1. amorphous Ta<sub>0.41</sub>Ge<sub>0.28</sub>Ti<sub>0.18</sub>Nb<sub>0.13</sub>O<sub>2.27</sub>: ML-r2SCAN+rVV10 (remark: a learned potential made the glass) ΔE<sub>f</sub> -2.7 eV per atom